{"compound": "ZnC3Se4O16", "space_group": "#154", "method": "ML-DFT-r2SCAN", "first-order pressure coefficient of the electronic gap [meV/GPa]": -30}
{"compound": "GeV4O12", "space_group": "#5", "method": "ML-r2SCAN+U", "first-order pressure coefficient of the electronic gap [meV/GPa]": -1}
{"compound": "K2HgO2", "space_group": "#139", "method": "ML-DFT-r2SCAN", "first-order pressure coefficient of the electronic gap [meV/GPa]": -23}
{"compound": "CuAlSn2As4", "space_group": "I-4", "method": "ML-DFT-r2SCAN", "first-order pressure coefficient of the electronic gap [meV/GPa]": 78}